Formula, Symmetry, Functional, Hole-polaron binding energy E_b [meV]
RbLaHgS3, Cmcm, ML-r2SCAN+rVV10 and r2SCAN, 90
Rb8CeO6, R-3, ML-DFT (r2SCAN), 300
Sr2CaIn2P4, C2/m, ML-r2SCAN+rVV10 and r2SCAN, 33
TiBiO4, P21/c, ML-DFT (r2SCAN), 176
Sr2W3O8, Cm, ML-r2SCAN+U, 205
SrYScSe4, P2/m, ML-r2SCAN+rVV10 and r2SCAN, 45
SrBi4O9, P2/c, ML-DFT (r2SCAN), 189
TiAuIn, F-43m, ML-DFT (r2SCAN), 4.9
Cd3Se2Te, Cc, ML-DFT (r2SCAN), 19.8
K2Ca2O3, I213, ML-DFT (r2SCAN), 367
BaCdTe2, Cm, ML-DFT (r2SCAN), 28
Na4Cr3NpS8, R-3m, ML-DFT (r2SCAN), 85
Ca3AsP2, P-62m, ML-DFT (r2SCAN), 27.5
NaZrVO5, C2/c, ML-DFT (r2SCAN), 396
SrCu2O3, I41/amd, ML-DFT (r2SCAN), 125
Ag3SbO4, Pmn21, ML-r2SCAN+rVV10 and r2SCAN, 74